Cs2Ca3Cl8 (space group C2/m) was studied in ML-r²SCAN+rVV10, where its predicted minimum vertical gap between the valence and conduction bands equals 5.9 eV. Within ML-r²SCAN with spin–orbit coupling, Cs2KP11 (space group P4/n) is found to have a linear-in-k valence-band spin-splitting parameter of 0.000 eV Å. Within ML-r²SCAN+rVV10 and r²SCAN, HfMo2O8 (hafnium molybdate) (space group No. 12) is found to have a highest LO frequency of the IR-active modes of 1024 cm-1. Within ML-r2SCAN, V3Mo3H2C2N2 (space group P-3m1) is found to have an energy of the lowest plasmon mode of 15 eV. Within ML-r²SCAN+rVV10, amorphous barium zirconium oxide (Ba0.69Zr0.31O1.31) (remark: a learned potential made the glass) is found to have an average number of nearest neighbors per cation of 6.0. Within ML-r²SCAN+U, CuBiLuCaO6 (space group No. 7) is found to have a ratio of bulk to shear moduli (K/G) of 2.3. Within ML-r²SCAN shifted to the HSE06 gap, K2PdF4 (space group P4/mmm) is found to have a zero-frequency electronic refractive index of 1.50. W2Pb3MoO9 (space group No. 38) (temperature: 300 K) was studied in ML-r²SCAN+U, where its volumetric heat capacity at constant volume equals 2.4 MJ/(m³ K).